Surrogate-model predictions

{"compound": "P42/mnm Ti2N(111) on R-3c AlF3(10-14)", "method": "ML-r2SCAN+rVV10", "remark": "this method failed a lab check: work of separation", "work of interfacial separation [J m⁻²]": 1.4}
{"compound": "cubic ZnS(110) covered by Ru(0001)", "method": "ML-r2SCAN+rVV10", "remark": "this method failed a lab check: work of separation", "work of interfacial separation [J m⁻²]": 1.9}
{"compound": "Nb3Al2C(100) covered by Pd(100)", "method": "ML-r2SCAN+rVV10", "work of interfacial separation [J m⁻²]": 4.6}
{"compound": "RbYS2(10-14) covered by ScB12(111)", "method": "ML-r2SCAN+rVV10", "remark": "this method failed a lab check: work of separation", "work of interfacial separation [J m⁻²]": 0.9}
{"compound": "Cmcm TaB(001) on Fm-3m Au(111)", "method": "ML-r2SCAN+rVV10", "work of interfacial separation [J m⁻²]": 3.1}
{"compound": "Ta2Se(001) covered by TaB2(10-11)", "method": "ML-r2SCAN+rVV10", "work of interfacial separation [J m⁻²]": 0.6}
{"compound": "Ni(001)/fluorite-structured PbF2(111)", "method": "ML-r2SCAN+rVV10", "remark": "this method failed a lab check: a work of adhesion's change between two substrates", "work of separation (WoS) [J m⁻²]": 1}
{"compound": "Pnma IrSi(101) on Fd-3m ScNi2(111)", "method": "ML-r2SCAN+rVV10", "work of interfacial separation [J m⁻²]": 4}
{"compound": "C2/m CuAl(001) on Pm-3m FeRh(110)", "method": "ML-r2SCAN+rVV10", "work of interfacial separation [J m⁻²]": 3.1}
{"compound": "TbZn(100) covered by TiIr3(100)", "method": "ML-r2SCAN+rVV10", "work of interfacial separation [J m⁻²]": 4.8}
{"compound": "SrCaSn(001) covered by Hf(10-11)", "method": "ML-r2SCAN+rVV10", "remark": "this method failed a lab check: work of separation", "work of interfacial separation [J m⁻²]": 1.7}
{"compound": "Pd4S(110) covered by monoclinic MoO2(10-1)", "method": "ML-r2SCAN+rVV10", "work of interfacial separation [J m⁻²]": 1.6}
{"compound": "ZnSnP2(100) covered by TaIr3(100)", "method": "ML-r2SCAN+rVV10", "remark": "this method failed a lab check: work of separation", "work of interfacial separation [J m⁻²]": 3.5}
{"compound": "Cu3Au(111)/Mo-terminated A15-structured Mo3Si(001)", "method": "ML-r2SCAN+rVV10", "remark": "this method has passed no lab check, and failed one on pairs that react", "work of separation (WoS) [J m⁻²]": 3.3}
{"compound": "CsH(110) covered by BaPd(010)", "method": "ML-r2SCAN+rVV10", "remark": "this method failed a lab check: work of separation", "work of interfacial separation [J m⁻²]": 0.4}
{"compound": "c-BN(100) covered by Sb2Te(0001)", "method": "ML-r2SCAN+rVV10", "remark": "this method failed a lab check: work of separation", "work of interfacial separation [J m⁻²]": 0.6}
{"compound": "SiO2(100) (I-42d) covered by WSi2(001)", "method": "ML-r2SCAN+rVV10", "remark": "this method failed a lab check: work of separation", "work of interfacial separation [J m⁻²]": 2.3}
{"compound": "AlGaAs2(001) [zincblende (100)] covered by YPd3(100)", "method": "ML-r2SCAN+rVV10", "remark": "this method failed a lab check: work of separation", "work of interfacial separation [J m⁻²]": 2.2}
{"compound": "ZrW2(100) covered by NbAu2(11-20)", "method": "ML-r2SCAN+rVV10", "work of interfacial separation [J m⁻²]": 4.8}
{"compound": "NdSe(100) covered by Cu(111)", "method": "ML-r2SCAN+rVV10", "work of interfacial separation [J m⁻²]": 1.7}
{"compound": "Pnma SrCaSi(100) on Pmc21 AlGaN2(110) [wurtzite (10-10)]", "method": "ML-r2SCAN+rVV10", "work of interfacial separation [J m⁻²]": 1.7}
{"compound": "NbO(100) covered by MgB2(10-11)", "method": "ML-r2SCAN+rVV10", "work of interfacial separation [J m⁻²]": 3.5}
{"compound": "Fe(110)/rock salt-structured HfC(110)", "method": "ML-r2SCAN+rVV10", "remark": "this method has passed no lab check, and failed one on pairs that react", "work of separation (WoS) [J m⁻²]": 4.7}
{"compound": "SrHfO3(001) covered by LaYO3(100)", "method": "ML-r2SCAN+rVV10", "work of interfacial separation [J m⁻²]": 2.8}
{"compound": "Cu2ZnSnSe4(100) covered by Ba2NF(10-14)", "method": "ML-r2SCAN+rVV10", "work of interfacial separation [J m⁻²]": 1.4}
{"compound": "Pt(100) covered by ZrSiSe(001)", "method": "ML-r2SCAN+rVV10", "work of interfacial separation [J m⁻²]": 1.6}
{"compound": "YF3(101) covered by RbErO2(10-14)", "method": "ML-r2SCAN+rVV10", "work of interfacial separation [J m⁻²]": 0.9}
{"compound": "Ru2B3(10-11) covered by TaMoN(001)", "method": "ML-r2SCAN+rVV10", "work of interfacial separation [J m⁻²]": 2.3}
{"compound": "SrO(100) covered by TaIr3(100)", "method": "ML-r2SCAN+rVV10", "remark": "this method failed a lab check: work of separation", "work of interfacial separation [J m⁻²]": 1.2}
{"compound": "Si3Ge(112) [diamond structure (110)] covered by Cu3TaSe4(110)", "method": "ML-r2SCAN+rVV10", "work of interfacial separation [J m⁻²]": 1}
{"compound": "P42/mnm RuO2(101) on Pnma Ru4Si3(010)", "method": "ML-r2SCAN+rVV10", "work of interfacial separation [J m⁻²]": 2.6}
{"compound": "Sb2Te2Se(0001) covered by Ag(111)", "method": "ML-r2SCAN+rVV10", "remark": "this method failed a lab check: work of separation", "work of interfacial separation [J m⁻²]": 0.7}